Surrogate-model predictions

| formula | symmetry | system | functional | migration barrier [eV] |
|---|---|---|---|---|
| MgO | Fm-3m | As migration by the interstitial mechanism, rock-salt, charge +1 | estimated DFT-r2SCAN | 0.95 |